| Compound | Functional | Remark | Gravimetric density [g cm⁻³] |
|---|---|---|---|
| amorphous Ge34Ta23Si23B20 oxide | ML-r²SCAN+rVV10 | a learned potential made the glass | 4.03 |
| amorphous Sb22Si6Te54Se18 | ML-r²SCAN+rVV10 | a learned potential made the glass | 5.38 |